Values estimated by a neural network for real and hypothetical materials:

C16 Cu1 Er7 Ta8 (P-1) / ML-DFT-r2SCAN / enthalpy of formation: -0.59 eV atom⁻¹
VRh on InP(110) / ML-r²SCAN with HSE06 band edges (remark: this method failed a lab check) / n-type Schottky barrier height: 0.35 eV
Ca1 Ga3 Pd1 (I4mm), (1 0 1) surface plane / an ML model of the study of adsorption in HSE06 (starting from r²SCAN's structures) / S adsorption energy (HSE06): -1.77 eV
HfGe2(021) on top of MgGeP2(101) / ML-r²SCAN+rVV10 (remark: this method failed a lab check) / interface separation energy: 1.35 J m⁻²
SrHfO3(001) on top of InGaAs2(112) [zincblende (110)], fit 3 / ML-r²SCAN+rVV10 (remark: this method failed a lab check) / interface separation energy: 1.29 J m⁻²
amorphous Nb62Ta21Al17 oxide / ML-r²SCAN+rVV10 (remark: a learned potential made the glass) / volumetric mass density: 4.77 g/cm³
LiAl2PS2 (Pnnm), (100) surface, from the bulk band edges / ML-r²SCAN+rVV10 / ionisation energy: 5.92 eV
La1 O12 Re3 (P63/m), (12-30) surface plane / ML-r²SCAN+rVV10 / E_surf: 0.31 J m⁻²
Ge0.24As0.24Sb0.09Se0.14S0.29 glass / ML-r²SCAN+D3 (remark: a learned potential made the glass) / predicted bandgap without tail states: 1.51 eV
Y15C19 (P4/mnc), neutral Y vacancy, Y-rich / ML-DFT-r2SCAN / formation enthalpy: 3.71 eV
Cd2 F9 Sn1 Tl3 (P-3m1), S(F) defect / ML-r²SCAN with HSE06 band edges (remark: further charges may be stable) / acceptor level (0/-) above Ev: 0.80 eV
crystalline Pd3Ir/amorphous HfO2 / ML-DFT-r2SCAN (remark: a learned potential made the glass; this method failed a lab check) / effective gate work function φm,eff: 5.08 eV